crystal	theory	free energy of segregation to grain boundaries [eV]
bismuth in silver at 800 K	ML-r2SCAN	-0.31